A fitted model's guesses for possibly hypothetical materials (not first-principles results):

crystal & space group & functional & ideal solar conversion efficiency of a 0.5 micron thick PV cell without phonon-assisted absorption [%] \\
\hline
Nb2O(AsO4)2 & Cmce & ML-r2SCAN shifted to the HSE06 gap & 3 \\